Machine-learning estimates, not calculations

zinc-blende ZnS [F-43m], Cd on Zn's site next to Si on Zn's site / surrogate HSE06 / E_bind ((Cd_Zn-Si_Zn)^+2 formed from Cd_Zn^0 + Si_Zn^+2, > 0 is attractive) 0.19 eV
HfO2 [Pca21], Y on Hf's site next to a vacancy of Hf / ML-predicted HSE06 (remark: shallow levels aren't counted) / (−1/−2) double acceptor level above the valence band 1.89 eV
low quartz (silicon(IV) oxide), S-Si pair (S_O–Si_i) / estimated HSE06 (remark: shallow levels aren't counted) / (0/−1) acceptor level above the valence band 6.29 eV
4H-carborundum, Al-P pair (Al_C–P_C) / ML-predicted HSE06 / E_bind ((Al_C-P_C)^0 formed from Al_C^-1 + P_C^+1, > 0 is attractive) 0.33 eV